Machine-learning estimates, not calculations

compound; theory; remark; work of separation [J/m²]
Pm-3m YbHg(110) on P-421c Pd4Se(100); ML-estimated r²SCAN+rVV10; -; 3.3
Fm-3m CoO(100) on Fm-3m SrS(100); ML-estimated r²SCAN+rVV10; -; 0.63
Hf5Si3(0001)/LaOF(101); ML-estimated r²SCAN+rVV10; this method failed a lab check: work of separation; 1.67
V(100)/CrB(111); ML-estimated r²SCAN+rVV10; -; 4.75